crystal; space group; case; theory; work function φ [eV]
Hf5Bi2; C2/c; (11-1) surface; ML-DFT (PBEsol); 3.78